| formula | theory | remark | ΔE_c (Y0.9Be0.1O1.45 relative to Si3Ge) [eV] |
|---|---|---|---|
| amorphous Y0.9Be0.1O1.45/Si3Ge heterojunction | ML-r2SCAN with hybrid band edges | a learned potential made the glass; this method failed a lab check | 1.98 |